Surrogate-model predictions

ML-predicted DFT-HSE06 gives S on O's site next to interstitial K in β-Ga2O3 (C2/m) a binding energy Eb (S_O^4+ + K_i^+ ⇌ (S_O–K_i)^5+, isolated defects minus complex) of -1.14 eV.
estimated DFT-HSE06 gives Al on La's site next to B on La's site in hexagonal La2O3 (P-3m1) a binding energy Eb (Al_La^0 + B_La^+ ⇌ (Al_La–B_La)^+, isolated defects minus complex) of 0.39 eV.
surrogate DFT-HSE06 gives an Ag_Si-Cu_i pair in silicon-I a binding energy Eb (neutral defects, isolated defects minus complex) of 1.23 eV.
ML-predicted DFT-HSE06 predicts that an Ag_Al-Hf_Al pair in wurtzite aluminum nitride has a binding energy Eb (Ag_Al^0 + Hf_Al^+ ⇌ (Ag_Al–Hf_Al)^+, isolated defects minus complex) of 0.29 eV.
ML-predicted DFT-HSE06 predicts that Hf on La's site next to interstitial Cl in rhombohedral LaAlO3 (R-3c) has a binding energy Eb (Hf_La^+ + Cl_i^0 ⇌ (Hf_La–Cl_i)^+, isolated defects minus complex) of 0.55 eV.
ML-predicted DFT-HSE06 gives a Ni interstitial complexed with a vanadium interstitial in diamond-cubic germanium a binding energy Eb (Fermi energy at the conduction band edge, isolated defects minus complex) of 0.4 eV.
ML-predicted DFT-HSE06 gives a Hf_Sc-N_O pair in C-type scandia a binding energy Eb (Hf_Sc^+ + N_O^4+ ⇌ (Hf_Sc–N_O)^5+, isolated defects minus complex) of -1.22 eV.
ML-estimated DFT-HSE06 predicts that a Be_In-Ge_In pair in bixbyite indium(III) oxide (Ia-3) has a binding energy Eb (Be_In^- + Ge_In^+ ⇌ (Be_In–Ge_In)^0, isolated defects minus complex) of 0.44 eV.
ML-DFT-HSE06 gives a B_Si-C_N pair in β-silicon nitride a binding energy Eb (neutral defects, isolated defects minus complex) of 1.9 eV.
surrogate DFT-HSE06 predicts that In on Y's site next to interstitial Y in cubic Y2O3 (Ia-3) has a binding energy Eb (In_Y^- + Y_i^0 ⇌ (In_Y–Y_i)^-, isolated defects minus complex) of 1.7 eV.
ML-estimated DFT-HSE06 gives a Mn_Ga-Zn_Ga pair in IGZO (P2/m) (ordered mixed crystal) a binding energy Eb (Mn_Ga^0 + Zn_Ga^- ⇌ (Mn_Ga–Zn_Ga)^-, isolated defects minus complex) of 0.1 eV.
ML-DFT-HSE06 predicts that an As_W-Li_i pair in tungstenite (tungsten disulphide) (P63/mmc) has a binding energy Eb (neutral defects, isolated defects minus complex) of 1.96 eV.